At the ML-r2SCAN+U level, CrGa2AsO6 (R3) shows a phonon contribution to the Helmholtz free energy (T = 298 K) of 50 meV/atom.

According to ML-r2SCAN+rVV10, MnSe3 (P2_1/m) has a phonon contribution to the Helmholtz free energy (T = 298 K) of -34 meV/atom.

At the ML-DFT (r2SCAN) level, HgNa2SiS4 (Cmm2) shows a phonon contribution to the Helmholtz free energy (T = 298 K) of -17 meV/atom.

According to ML-r2SCAN+rVV10, Sr2CdAs2 (Cmc21) has a phonon contribution to the Helmholtz free energy (T = 298 K) of -46 meV/atom.

At the ML-DFT (r2SCAN) level, PtNb2 (Pmm2) shows a phonon contribution to the Helmholtz free energy (T = 298 K) of -29 meV/atom.

According to ML-DFT (r2SCAN), NbFe2 (Fd-3m) has a phonon contribution to the Helmholtz free energy (T = 298 K) of -4 meV/atom.

According to ML-DFT (r2SCAN), PtNa2O2 (Immm) has a phonon contribution to the Helmholtz free energy (T = 298 K) of 18 meV/atom.

At the ML-r2SCAN+rVV10 level, Be4HgN2H4Cl2 (C2/m) shows a phonon contribution to the Helmholtz free energy (T = 298 K) of 131 meV/atom.

According to ML-r2SCAN+U, GeTa2O6 (P42/mnm) has a phonon contribution to the Helmholtz free energy (T = 298 K) of 33 meV/atom.

According to ML-r2SCAN+U, Sr3CaFeO6 (R-3c) has a phonon contribution to the Helmholtz free energy (T = 298 K) of 20 meV/atom.

According to ML-r2SCAN+U, GeTiP2O8 (P2_1/m) has a phonon contribution to the Helmholtz free energy (T = 298 K) of 68 meV/atom.

According to ML-r2SCAN+rVV10, InZn3P3 (Pnma) has a phonon contribution to the Helmholtz free energy (T = 298 K) of -19 meV/atom.

At the ML-DFT (r2SCAN) level, Rb2Li14Th3O14 (P-1) shows a phonon contribution to the Helmholtz free energy (T = 298 K) of 40 meV/atom.

According to ML-r2SCAN+U, VNiLiO4 (Imma) has a phonon contribution to the Helmholtz free energy (T = 298 K) of 53 meV/atom.

According to ML-DFT (r2SCAN), ThNaRbF6 (P-3) has a phonon contribution to the Helmholtz free energy (T = 298 K) of -6 meV/atom.

At the ML-r2SCAN+U level, Sr2S3O8 (P63mc) shows a phonon contribution to the Helmholtz free energy (T = 298 K) of 41 meV/atom.

At the ML-r2SCAN+U level, Mn4Sr7O13 (P3m1) shows a phonon contribution to the Helmholtz free energy (T = 298 K) of 21 meV/atom.

At the ML-DFT (r2SCAN) level, Pt3Fe (Cmce) shows a phonon contribution to the Helmholtz free energy (T = 298 K) of -38 meV/atom.

At the ML-r2SCAN+U+rVV10 level, MnAuO5 (P1) shows a phonon contribution to the Helmholtz free energy (T = 298 K) of 37 meV/atom.

At the ML-r2SCAN+U level, InPoO3 (Pm-3m) shows a phonon contribution to the Helmholtz free energy (T = 298 K) of 2 meV/atom.

At the ML-DFT (r2SCAN) level, Mn2KFr2F7 (I4/mmm) shows a phonon contribution to the Helmholtz free energy (T = 298 K) of -24 meV/atom.

At the ML-r2SCAN+rVV10 level, Pb3O4 (Pbam) shows a phonon contribution to the Helmholtz free energy (T = 298 K) of -5 meV/atom.

According to ML-DFT (r2SCAN), Tb3P15Pb2O45 (P2_1/c) has a phonon contribution to the Helmholtz free energy (T = 298 K) of 72 meV/atom.

At the ML-DFT (r2SCAN) level, Al2Mg3Sr3B6O18 (R-3m) shows a phonon contribution to the Helmholtz free energy (T = 298 K) of 81 meV/atom.